Neural-network predictions for materials that may not exist (not first-principles results).

With ML-r²SCAN+rVV10, we obtain for AuInSe2 (#113) an electron mass (along c) of 0.4 m_e. Calculations on K6NbTlSb4 (Pnma) with ML-r²SCAN+rVV10 yield an electron mass (along c) of 2.1 m_e. Calculations on Mg(OH)Cl (#160) with ML-r²SCAN+U+rVV10 yield an electron mass (along c) of 0.4 m_e. Calculations on AgBiPdSe3 (P212121) with ML-DFT (r2SCAN) yield an electron mass (along c) of 0.5 m_e. Calculations on C2TcI6 (#148) with ML-r²SCAN+rVV10 yield an electron mass (along c) of 4 m_e. With ML-DFT (r2SCAN), we obtain for LaGdV2O8 (#164) an electron mass (along c) of 3 m_e. With ML-r²SCAN+rVV10, we obtain for Ba7Sr3Mg3W2S19 (#15) an electron mass (along c) of 1.7 m_e. With ML-r²SCAN+rVV10, we obtain for Rb2(SH)Cl (#129) an electron mass (along c) of 0.5 m_e. With ML-DFT (r2SCAN), we obtain for ordered Hg0.5Mg0.5O (#33) an electron mass (along c) of 0.4 m_e. Calculations on ScZnPS (P-1) with ML-DFT (r2SCAN) yield an electron mass (along c) of 0.8 m_e. Calculations on PbDy2Te4 (#62) with ML-r²SCAN+rVV10 yield an electron mass (along c) of 1.0 m_e. With ML-r²SCAN+rVV10, we obtain for LiInCl4 (#112) an electron mass (along c) of 0.7 m_e. With ML-r²SCAN+rVV10, we obtain for Rb4VCu2SiS8 (Fddd) an electron mass (along c) of 15 m_e. Calculations on Cs2GeN2 (#72) with ML-r²SCAN+rVV10 yield an electron mass (along c) of 0.3 m_e. With ML-DFT (r2SCAN), we obtain for Sr2MgMoO6 (#12) an electron mass (along c) of 1.0 m_e. With ML-DFT (r2SCAN), we obtain for ordered Cs0.5Rb0.5AlCdH6 (#74) an electron mass (along c) of 0.8 m_e. With ML-DFT (r2SCAN), we obtain for NaZnRhF6 (#163) an electron mass (along c) of 23 m_e. Calculations on Cs2NaLuSb2 (#72) with ML-r²SCAN+rVV10 yield an electron mass (along c) of 0.6 m_e. With ML-DFT (r2SCAN), we obtain for HgSrO2 (R-3m) an electron mass (along c) of 0.5 m_e. Calculations on Zn4As2O7 (#62) with ML-DFT (r2SCAN) yield an electron mass (along c) of 1.5 m_e. With ML-DFT (r2SCAN), we obtain for Ag2BiAlS4 (#31) an electron mass (along c) of 0.8 m_e. With ML-r²SCAN+rVV10, we obtain for Al(NH3)2F3 (#12) an electron mass (along c) of 0.5 m_e. With ML-r²SCAN+rVV10, we obtain for Li4HfS4 (Pnma) an electron mass (along c) of 2.0 m_e. Calculations on AlCrN2 (R-3m) with ML-DFT (r2SCAN) yield an electron mass (along c) of 2.4 m_e. With ML-r²SCAN+U, we obtain for SrCuNiO2Cl2 (I4mm) an electron mass (along c) of 11 m_e. Calculations on Rb2HfCl6 (#148) with ML-r²SCAN+rVV10 yield an electron mass (along c) of 6 m_e. With ML-DFT (r2SCAN), we obtain for Cs5SbTe4O4F26 (#1) an electron mass (along c) of 1.5 m_e. With ML-DFT (r2SCAN), we obtain for KMnScS3 (#63) an electron mass (along c) of 1.8 m_e. Calculations on YSbO4 (P21/c) with ML-DFT (r2SCAN) yield an electron mass (along c) of 0.4 m_e. Calculations on ScInCO5 (#4) with ML-DFT (r2SCAN) yield an electron mass (along c) of 0.8 m_e. Calculations on TlAgB2Cl8 (#148) with ML-r²SCAN+rVV10 yield an electron mass (along c) of 1.3 m_e. With ML-DFT (r2SCAN), we obtain for KN5 (Pnma) an electron mass (along c) of 8 m_e.